# Values estimated by a neural network for real and hypothetical materials (not first-principles results)

We ran ML-r2SCAN+rVV10 shifted to the HSE06 gap on Cu3P4Te3I3 [Pnma] and found that its onset of direct absorption at 10 per μm is 2.41 eV.